Estimates for ideal, clean interfaces

compound; theory; remark; W_sep [J/m²]
MoSi2(110) with an Y(0001) overlayer; surrogate r²SCAN+rVV10; this method has passed no lab check, and failed one on pairs that react; 3.08
Ni3S2(01-12) (R32)/La2GeI2(0001) (R-3m); surrogate r²SCAN+rVV10; this method failed a lab check: work of separation; 0.66
PbWO4(001) with a Ru(0001) overlayer; surrogate r²SCAN+rVV10; this method failed a lab check: a work of adhesion's change between two substrates; 1.25
Pm-3m YMg(100) on I41md NbP(101); surrogate r²SCAN+rVV10; -; 3.52